Estimated by a model fitted to DFT

| formula | space group | case | method | remark | location of ε(+1/0) above the valence band edge [eV] |
|---|---|---|---|---|---|
| wurtzite GaN | P63mc | one Ti atom in place of a host Ga atom next to one In atom in place of a host Ga atom | ML-predicted HSE06 | shallow levels aren't counted | 2.88 |